crystal	space group	system	functional	result
Hf	P6/mmm	dilute Ru solute	ML-DFT-r2SCAN	heat of solution from its element 0.36 eV
orthorhombic MnCrSi7Ni	Cmce	-	ML-DFT-r2SCAN	formation energy -0.16 eV per atom